Calculated results with some random noise added

approximate HSE06 run on monoclinic HfO2, Mg in place of one Hf atom paired with a H_i interstitial finished: transition level for -1/-3 relative to the VBM = 5.12 eV